Per our discussion, K2ZrAg2S4 has an ML-estimated band gap of 3.0 electron volts.

Per our discussion, Eu0.8Yb0.2 [Im-3m] has an ML-estimated shear modulus of 8.7 GPa.

Per our discussion, MgH2I2O has an ML-estimated formation enthalpy of -1.20 eV/atom.

Per our discussion, Ce3InC0.7005S0.2335N0.025 has an ML-estimated volume resistivity of 200 μΩ·cm.

Per our discussion, Cs5Tl3Mg18 has an ML-estimated Vickers hardness H_V of 1.12 GPa.

Per our discussion, Sr4ScFe3O10 has an ML-estimated total thermal conductivity of 3.26 W/mK.

Per our discussion, Cd0.01Si0.99 (Cmce) has an ML-estimated band gap of 0.67 electron volts.

Per our discussion, GdGa3Pb2O8 (#224) has an ML-estimated high-frequency dielectric constant of 4.2.

Per our discussion, HgSb2S4 has an ML-estimated bulk modulus B of 22.6 GPa.

Per our discussion, Y4Mn2As2O5 has an ML-estimated high-frequency dielectric constant of 5.5.

Per our discussion, BaZnTeF has an ML-estimated band gap of 3.2 electron volts.

Per our discussion, Cu17Au4 has an ML-estimated formation enthalpy of -0.10 eV/atom.